{"formula": "orthorhombic Be1 O8 Pb2 U1", "sg": "Cmmm, no. 65", "xc": "ML-r²SCAN", "me* [m_0]": 1.87}
{"formula": "orthorhombic F2 Hg1 O4 V2", "sg": "Pnma, no. 62", "xc": "ML-r2SCAN+U", "me* [m_0]": 5.5}
{"formula": "Ta2Bi2NO3F13", "sg": "Cmcm", "xc": "ML-r²SCAN", "me* [m_0]": 14.2}
{"formula": "monoclinic F6 K1 Ti1", "sg": "P21/c, no. 14", "xc": "ML-r2SCAN+U", "me* [m_0]": 36}
{"formula": "triclinic N10 Si1 W3 Zn6", "sg": "P1, no. 1", "xc": "ML-r²SCAN", "me* [m_0]": 1.14}
{"formula": "trigonal Ga5 Ge1 O14 Y3", "sg": "P321, no. 150", "xc": "ML-r²SCAN", "me* [m_0]": 0.40}
{"formula": "ZnSnF4", "sg": "P1", "xc": "ML-r²SCAN", "me* [m_0]": 0.94}
{"formula": "monoclinic Ar1 Ga7 In7 Na14 Sn28", "sg": "P21, no. 4", "xc": "ML-r2SCAN+rVV10", "me* [m_0]": 0.28}
{"formula": "trigonal Cs1 Fe1 I1 O6", "sg": "P312, no. 149", "xc": "ML-r²SCAN", "me* [m_0]": 4.7}
{"formula": "tetragonal Ga1 Na1 O4 Zn2", "sg": "I-42m, no. 121", "xc": "ML-r²SCAN", "me* [m_0]": 0.28}
{"formula": "U4Te2As6O27", "sg": "P21/c", "xc": "ML-r²SCAN", "me* [m_0]": 40}
{"formula": "rhombohedral Cs3 I4 Tl1", "sg": "R-3m, no. 166", "xc": "ML-r2SCAN+rVV10", "me* [m_0]": 0.66}
{"formula": "tetragonal Br6 Cs3 Sb1", "sg": "P42/m, no. 84", "xc": "ML-r2SCAN+rVV10", "me* [m_0]": 1.00}
{"formula": "rhombohedral Hg1 In2 O4", "sg": "R-3m, no. 166", "xc": "ML-HSE06 with spin-orbit coupling where it matters, over all directions", "me* [m_0]": 0.246}
{"formula": "monoclinic Al2 Cu1 O14 P4", "sg": "P21/c, no. 14", "xc": "ML-r²SCAN", "me* [m_0]": 28}
{"formula": "SrFeO4", "sg": "P21/c", "xc": "ML-r²SCAN", "me* [m_0]": 7.3}